* NaTa3O8 (space group C2/c): ML-DD-r2SCANH with spin-orbit coupling estimated band gap 5.69 eV
* Se14H14IFO3 (space group P-1): ML-HSE06 hybrid DFT estimated band gap 2.29 eV
* AuPd6Rh (space group P4/mmm, #123): ML-HSE06 hybrid DFT estimated band gap 0.00 eV
* Fr3MgBi2Mo2O12 (space group P4/mmm): ML-HSE06 hybrid DFT estimated band gap 0.00 eV
* Ti2Ni3Te3O16 (space group Cm, #8): ML-HSE06 hybrid DFT estimated band gap 2.61 eV
* CsSb2O8 (space group R-3m, #166): ML-HSE06 hybrid DFT estimated band gap 0.83 eV
* ReB (space group Pmmn, #59): ML-HSE06 hybrid DFT estimated band gap 0.00 eV
* Sb3Te3H15NO7 (space group Cc, #9): ML-HSE06 hybrid DFT estimated band gap 1.49 eV
* Nb2NPdAs (space group P3m1, #156): ML-HSE06 hybrid DFT estimated band gap 0.00 eV
* LaNdPb2O5 (space group Pm): ML-HSE06 hybrid DFT (remark: 4f levels left out) estimated band gap 2.77 eV
* AlZnAsS (space group Pmn21, #31): ML-DD-RSH-CAM with spin-orbit coupling estimated band gap 2.81 eV
* ZnBa3ON2 (space group P4/mmm, #123): ML-DD-RSH-CAM with spin-orbit coupling estimated band gap 1.78 eV
* CrCd3O4 (space group P21/c, #14): ML-HSE06 hybrid DFT estimated band gap 0.30 eV
* AlZnNd3O7 (space group F-43m, #216): ML-HSE06 hybrid DFT (remark: 4f levels left out) estimated band gap 4.67 eV
* LaLuO3 (space group Pnma, #62): ML-GW (G0W0@r2SCAN) estimated band gap 7.14 eV
* NbGdNaKO5 (space group P4/nmm, #129): ML-HSE06 hybrid DFT estimated band gap 4.67 eV